* BaLuHO2 (space group P31), (0001) surface, from the bulk band edges: ML-r²SCAN IP 3.58 eV
* CsTbCdSe3 (space group Cmcm): ML-HSE06 with spin-orbit coupling (remark: 4f levels left out) predicted Eg 2.87 eV
* LaPd2MgAl4 (space group Immm), (110) slab: ML-RPBE energy of oxygen adsorption with the revised Perdew–Burke–Ernzerhof (RPBE) functional -1.98 eV
* ZrBi on a GaN(0001) substrate: ML-r²SCAN interface energy 0.43 J/m2
* In2VO4(PO4) (space group I-42m): ML-GW (G0W0 from r²SCAN) predicted Eg 5.32 eV
* HfNb3Ni4Ge4 (space group Pm): ML-r²SCAN predicted Eg 0.00 eV
* 42.1La2O3-49.6SiO2-8.3Y2O3 glass (mol%): an ML model of a learned potential density ρ 5.11 g/cm^3
* Ti3Ga on a c-BN(110) substrate: ML-r²SCAN with HSE06 band edges (remark: this method failed a lab check) electron barrier height 3.33 eV
* P4/nmm BiOBr(001) on P4/mmm FePd(001): ML-r²SCAN+rVV10 (remark: this method failed a lab check) work of separation (WoS) 0.87 J/m2
* CrRh3Se4 (space group P-43m): ML-r²SCAN predicted Eg 0.00 eV
* Si2TeSe2 (space group Cc): ML-r²SCAN compression modulus 8.5 GPa
* Ca2Hf5Mn2MoAs3N3 (space group I4/mmm): ML-GGA-PBEsol compression modulus 141 GPa
* Pnma LaScO3(001) on P63/mmc WSe2(0001): ML-r²SCAN+rVV10 with HSE06 band edges VBO (LaScO3 − WSe2) -1.44 eV
* KAgO (space group Cmce): ML-HSE electronic contribution to the dielectric constant 3.55
* Cs5Cd4As2Te2I3 (space group P2): ML-r²SCAN r2SCAN electronic dielectric constant 4.89
* InB3O6 (space group C2), (100) slab: ML-r²SCAN+rVV10 IP 7.76 eV